Output of a DFT surrogate for real and hypothetical materials:

- AgZr4La5 (P4/mmm): ML-DFT (r2SCAN) AU 1.0
- W5SiP2 (P-4): ML-DFT (r2SCAN) AU 0.18
- C13H13CuY2O2S (P-1, no. 2): ML-r²SCAN+rVV10 AU 2.5
- Ba1 Cu2 Pd4 Sc1 (R-3m, no. 166): ML-DFT (r2SCAN) AU 2.0
- Pd2 Y5 Zn1 (P-31m, no. 162): ML-DFT (r2SCAN) AU 0.3
- BaGeV2Te8 (P-3): ML-DFT (r2SCAN) AU 0.5
- H8 N12 O2 (P2_1/c, no. 14): ML-r²SCAN+rVV10 AU 3
- N3 Ru1 Sr3 (P6_3/m, no. 176): ML-DFT (r2SCAN) AU 0.13
- Al1 Ca1 Ga2 Pd1 (Imm2, no. 44): ML-DFT (r2SCAN) AU 0.3
- In9 Ni21 P1 Sb8 (Pm, no. 6): ML-DFT (r2SCAN) AU 0.3
- As9 Co14 Fe6 Ge3 (I222, no. 23): ML-DFT (r2SCAN) AU 0.15
- Si2 Sn6 Ta4 V3 (C2, no. 5): ML-DFT (r2SCAN) AU 0.08
- O1 Pd1 Pt1 Ti1 (I-4m2, no. 119): ML-DFT (r2SCAN) AU 1.6
- Ba1 Na2 Sn2 Sr2 (Cmc2_1, no. 36): ML-DFT (r2SCAN) AU 0.25
- CuCaGe (P4/nmm): ML-DFT (r2SCAN) AU 0.3
- Ga1 O12 P3 Pa2 (R-3c, no. 167): ML-DFT (r2SCAN) AU 1.3
- As1 Ga3 S3 (Cm, no. 8): ML-r²SCAN+rVV10 AU 1.1
- As3 Cr1 O12 Ti1 Zn1 (Pna2_1, no. 33): ML-r²SCAN+U AU 0.3
- Ca4 Cu2 Ga1 Ir3 Sr1 Y12 (I4/mmm, no. 139): ML-DFT (r2SCAN) AU 0.3
- Cs1 Ir4 Si4 (Ama2, no. 40): ML-DFT (r2SCAN) AU 1.3
- Ba2 Mg2 Pb15 (R-3m, no. 166): ML-DFT (r2SCAN) AU 1.7
- Fe1 V3 Y1 Zr8 (Cm, no. 8): ML-DFT (r2SCAN) AU 0.3
- Ge1 La2 Si14 V3 Yb4 (P1, no. 1): ML-DFT (r2SCAN) AU 0.16
- Ce1 Mg1 Tl1 (P-62m, no. 189): ML-DFT (r2SCAN) AU 0.25
- Ba1 Ge3 La2 Y2 Zr1 (P3m1, no. 156): ML-DFT (r2SCAN) AU 0.5
- Hf2Zr2Sc4CuIr7 (R32): ML-DFT (r2SCAN) AU 0.4
- Cu2C5NH4SBr (Pc): ML-DFT (r2SCAN) AU 2.4
- Ag4 Ca8 Cu9 Ga12 Sc3 Zn4 (Pm, no. 6): ML-DFT (r2SCAN) AU 0.4
- Ca1 F7 Ta1 (Pa-3, no. 205): ML-DFT (r2SCAN) AU 0.7
- Ca2 Ge3 Pd1 Zn4 (P-4m2, no. 115): ML-DFT (r2SCAN) AU 0.24
- C2 In1 Nb1 Zr4 (P-6m2, no. 187): ML-DFT (r2SCAN) AU 0.08
- Ag1 Ca1 Cu1 Mg2 Sc2 Te7 (P2_1/m, no. 11): ML-r²SCAN+rVV10 AU 0.6